# Neural-network predictions for materials that may not exist (not first-principles results)

ML-r²SCAN gives SmAlTeO$_{6}$ (space group #163) (temperature: 300 K) a lattice thermal conductivity without isotope scattering of 9.8 W/mK. ML-r2SCAN with HSE06 band edges predicts that the interface between Lu$_{3}$Si$_{5}$ and diamond (110) (remark: this method failed a lab check) has an n-type Schottky barrier height of 4.30 eV. ML-r²SCAN predicts that SnGa4S7 (space group Pmn21) has an effective mass of holes of 2.31 m_e. ML-r2SCAN+rVV10 with HSE06 band edges predicts that Fm-3m NaBr(110) on R-3m KHoS2(0001) (remark: 4f levels left out) has a VBM of NaBr relative to KHoS$_{2}$ of -2.65 eV. ML-r²SCAN predicts that the (102) surface of Ru5AlGe4 (space group P4/mmm) has a WF of 4.75 eV. an ML model of a dielectric-dependent hybrid+SOC predicts that the barium stannate/Pb$_{0.5}$Ba$_{0.5}$SnO$_{3}$ interface, pseudomorphic on SrTiO$_{3}$(001) (remark: this method failed a lab check) has a VBM of BaSnO$_{3}$ relative to Ba$_{0.5}$Pb$_{0.5}$SnO$_{3}$ of -0.77 eV. ML-HSE predicts that C12H34Cl2N2O2 (space group P-1) has a predicted bandgap of 7.13 eV. ML-HSE06+SOC gives the Ga$_{0.3125}$Al$_{0.6875}$As/In$_{0.5}$Al$_{0.5}$As$_{0.75}$Sb$_{0.25}$ interface, pseudomorphic on GaSb(001) (remark: this method failed a lab check) a CBM of In$_{0.5}$Al$_{0.5}$As$_{0.75}$Sb$_{0.25}$ relative to Al$_{0.6875}$Ga$_{0.3125}$As of -0.08 eV.